compound  space group  theory  C44 [GPa]
Mg<sub>2</sub>CuAu<sub>5</sub> intermetallic  #55  ML-r2SCAN  46
Zr2Pt7AlP3  I-4m2  ML-r2SCAN  68
Al<sub>4</sub>Ga<sub>2</sub>Cu<sub>2</sub>Ag<sub>2</sub>Se<sub>11</sub>  #4  ML-r2SCAN  25
Ga<sub>5</sub>Zn<sub>4</sub>Ir intermetallic  #123  ML-r2SCAN  30
Zr5Ga6  P21/c  ML-r2SCAN  89
MgIn2SiP4  I-4  ML-r2SCAN+rVV10  48
rubidium lithium antimonide (Rb<sub>2</sub>LiSb)  #63  ML-r2SCAN+rVV10  5
Ba<sub>2</sub>Cr<sub>3</sub>Te<sub>2</sub>Se<sub>11</sub>  #2  ML-r2SCAN+rVV10  18
BaZrSi3O9  P-6c2  ML-r2SCAN  54
Mn3NiAlGe3  R3  ML-r2SCAN  55
BaMgAs<sub>2</sub>O<sub>7</sub>  #2  ML-r2SCAN  34
titanium aluminum phosphide (Ti<sub>4</sub>Al<sub>3</sub>P)  #166  ML-r2SCAN  74
MgNbNiIn intermetallic  #216  ML-r2SCAN  89
Lu<sub>2</sub>Au<sub>3</sub>Al<sub>5</sub> intermetallic  #36  ML-r2SCAN  63
Ca2Al3Si4  Cmce  ML-r2SCAN  44
Pr<sub>3</sub>Hf<sub>2</sub>Cr<sub>6</sub>Ge<sub>4</sub>Te<sub>18</sub>  #71  ML-r2SCAN  28